Task: estimate the ML-r2SCAN meta-GGA result for In2AsP (001) covered by Ni3Sb.
Answer: interface energy 0.52 J/m²

Q: What does ML-r2SCAN meta-GGA give for Ca2NiIn8 (P4/mmm)?
A: The plasma frequency is 5.21 eV.

Task: estimate the ML-r²SCAN+rVV10 result for a film of tetragonal Ba4As2O (001) on orthorhombic SnWO4 (010) (remark: this method failed a lab check).
Answer: work of separation 0.90 J/m²

Q: What does ML-r²SCAN+rVV10 give for Cu6Zn9Te2 (P-4m2)?
A: The estimated band gap is 0.00 eV.

Task: estimate the ML-r²SCAN with HSE06 band edges result for ZnO (0001) covered by Re3B (remark: this method failed a lab check).
Answer: electron barrier -0.27 eV

Q: What does ML-r2SCAN meta-GGA give for Rb4Nb9O16 (C2/m)?
A: The bulk modulus is 127 GPa.

Q: What does ML-r2SCAN meta-GGA give for the (010) surface of ZrMnSi3Se (Cmcm)?
A: The work function is 4.88 eV.

Q: What does ML-r2SCAN meta-GGA give for dilute-limit Mg incorporation in Ta (P63/mmc)?
A: The heat of solution from its element is 1.02 eV.

Q: What does ML-r²SCAN with hybrid band edges give for amorphous Si0.6Al0.4O1.8 on Ge7Sn (remark: a learned potential made the glass; this method failed a lab check)?
A: The electron barrier is 4.33 eV.

Task: estimate the ML-r²SCAN+rVV10 with HSE06 band edges result for trigonal SrZn2As2 (0001) covered by orthorhombic YGe (010) (remark: this method failed a lab check).
Answer: electron barrier 0.51 eV

Q: What does ML-r²SCAN+rVV10 with HSE06 band edges give for cubic Si (110) with a rhombohedral LiTaO3 (11-20) overlayer?
A: The valence offset (film less substrate) is -4.34 eV.

Task: estimate the ML-r2SCAN meta-GGA result for SnGe2Te2O (P-1).
Answer: formation energy -0.43 eV/atom